Machine-learning estimates, not calculations

Task: estimate the estimated DFT (r2SCAN) result for silicon-vacancy-assisted migration of silicon-site ruthenium in orthorhombic NiSi (Pnma).
Answer: migration barrier 1.94 eV

Q: What does ML-predicted hybrid DFT (HSE06) give for F on O's site next to La on In's site in bixbyite In2O3 (Ia-3)?
A: The binding energy (positive means attraction) for n-type limit, EF = Ec is 0.16 eV.

Q: What does surrogate hybrid DFT (HSE06) give for interstitial C next to interstitial C in α-quartz GeO2 (P3121) (remark: shallow levels aren't counted)?
A: The E_CBM - E(0/-1) is 0.39 eV.

Task: estimate the ML-predicted hybrid DFT (HSE06) result for N_i–Na_i in cubic Sc2O3.
Answer: binding energy (positive means attraction) for neutral pair from neutral constituents 3.49 eV

Q: What does estimated hybrid DFT (HSE06) give for Na_Zr–W_Zr in monoclinic ordered Hf0.5Zr0.5O2 (Pc) (alloy with ordered site occupancy) (remark: shallow levels aren't counted)?
A: The E(-4/-5) - E_VBM is 5.42 eV.

Q: What does surrogate hybrid DFT (HSE06) give for Mg_Si–Zn_C in 4H-SiC (P63mc)?
A: The binding energy (positive means attraction) for (Mg_Si-Zn_C)⁺² formed from Mg_Si⁺¹ + Zn_C⁺¹ is 2.15 eV.

Q: What does ML-predicted hybrid DFT (HSE06) give for N on O's site next to a vacancy of O in tetragonal SrTiO3 (I4/mcm)?
A: The binding energy (positive means attraction) for EF = Ev + Eg/2 is 0.04 eV.

Q: What does ML-predicted DFT (r2SCAN) give for silicon diffusing interstitially in AlN (2+ charge state)?
A: The migration barrier is 1.2 eV.

Q: What does surrogate hybrid DFT (HSE06) give for Ta_Zn–K_i in ZnO (remark: shallow levels aren't counted)?
A: The E(+4/+3) - E_VBM is 1.4 eV.

Q: What does surrogate hybrid DFT (HSE06) give for C_O–Si_La in A-type La2O3?
A: The binding energy (positive means attraction) for neutral pair from neutral constituents is 3.08 eV.

Task: estimate the ML-hybrid DFT (HSE06) result for Ag_Al–In_La in rhombohedral perovskite LaAlO3.
Answer: binding energy (positive means attraction) for (Ag_Al-In_La)⁰ formed from Ag_Al⁰ + In_La⁰ 0.52 eV

Q: What does ML-predicted hybrid DFT (HSE06) give for In on Ga's site next to interstitial Cl in β-Ga2O3 (C2/m) (remark: shallow levels aren't counted)?
A: The E(0/-1) - E_VBM is 3.5 eV.